At the ML-r2SCAN+rVV10 level, the Sr-ended SrHfO3(010) (orthorhombic perovskite structure)/Cd(0001) interface (remark: this method failed a lab check) shows an interfacial work of separation of 0.66 J/m^2.
At the ML-r2SCAN+rVV10 level, the LaAlO3(10−14) (rhombohedral perovskite structure)/Ni(111) interface (remark: this method failed a lab check) shows an interfacial work of separation of 1.47 J/m^2.